# Values estimated by a neural network for real and hypothetical materials (not first-principles results)

[ML-DFT-r2SCAN] tetragonal LaSmAlBi₃Ru₂ [I4mm]: universal anisotropy index (5G_V/GR + KV/KR − 6) = 0.6
[ML-DFT-r2SCAN] tetragonal La₅Hf₅In₁₈As₁₂ [P4/mbm]: universal anisotropy index (5G_V/GR + KV/KR − 6) = 0.22
[ML-r2SCAN+U] monoclinic tantalum dioxyfluoride [C2/c]: universal anisotropy index (5G_V/GR + KV/KR − 6) = 4
[ML-DFT-r2SCAN] monoclinic Ca₂Ag₃Ge₂ [C2/m]: universal anisotropy index (5G_V/GR + KV/KR − 6) = 0.6
[ML-DFT-r2SCAN] monoclinic Mn₆In₃AgSe₁₀S₃ [Cm]: universal anisotropy index (5G_V/GR + KV/KR − 6) = 1.1
[ML-DFT-r2SCAN] orthorhombic Np₄Nb₃Ga₂Se₆ [Cmcm]: universal anisotropy index (5G_V/GR + KV/KR − 6) = 0.4
[ML-DFT-r2SCAN] monoclinic K₃Se₃N₇ [P2/c]: universal anisotropy index (5G_V/GR + KV/KR − 6) = 1.1
[ML-DFT-r2SCAN] orthorhombic CaGaCrS₄ [Cmcm]: universal anisotropy index (5G_V/GR + KV/KR − 6) = 1.6
[ML-r2SCAN+U] PbCdO3 [P4mm]: universal anisotropy index (5G_V/GR + KV/KR − 6) = 2.5
[ML-DFT-r2SCAN] monoclinic Ce₂ZrO₆ [P2₁/m]: universal anisotropy index (5G_V/GR + KV/KR − 6) = 0.4
[ML-DFT-r2SCAN] monoclinic Ca₂PtAs₂ [C2/m]: universal anisotropy index (5G_V/GR + KV/KR − 6) = 0.5
[ML-DFT-r2SCAN] orthorhombic Y₂Ru₂In [Immm]: universal anisotropy index (5G_V/GR + KV/KR − 6) = 0.7
[ML-DFT-r2SCAN] tetragonal Rh₄ZnGa [P4₂/mnm]: universal anisotropy index (5G_V/GR + KV/KR − 6) = 1.0
[ML-DFT-r2SCAN] tetragonal MoRh₂Pt [I4/mmm]: universal anisotropy index (5G_V/GR + KV/KR − 6) = 0.5
[ML-DFT-r2SCAN] tetragonal HfZrNi [I4₁/amd]: universal anisotropy index (5G_V/GR + KV/KR − 6) = 1.9
[ML-r2SCAN+rVV10] Ba3AsN [P63/mmc]: universal anisotropy index (5G_V/GR + KV/KR − 6) = 1.9
[ML-DFT-r2SCAN] Ag4MgPd3O8 [C2/m]: universal anisotropy index (5G_V/GR + KV/KR − 6) = 6
[ML-DFT-r2SCAN] hexagonal La₃Zn₃IrAu₂ [P-62m]: universal anisotropy index (5G_V/GR + KV/KR − 6) = 0.7
[ML-DFT-r2SCAN] monoclinic Tl₂SiB₃Mo₆Au₄ [C2/m]: universal anisotropy index (5G_V/GR + KV/KR − 6) = 3
[ML-DFT-r2SCAN] tetragonal CaHf₁₂Zn₄P₄N₄O₃₃ [I4mm]: universal anisotropy index (5G_V/GR + KV/KR − 6) = 0.4
[ML-DFT-r2SCAN] monoclinic Cu₃P₁₁ [Cm]: universal anisotropy index (5G_V/GR + KV/KR − 6) = 0.27
[ML-DFT-r2SCAN] tetragonal ScTi₄In₅ [P4/mmm]: universal anisotropy index (5G_V/GR + KV/KR − 6) = 0.4
[ML-r2SCAN+U] trigonal FeBi₂F₉ [P-3m1]: universal anisotropy index (5G_V/GR + KV/KR − 6) = 1.9
[ML-r2SCAN+rVV10] tetragonal B₂SeS₂ [I4₁md]: universal anisotropy index (5G_V/GR + KV/KR − 6) = 0.3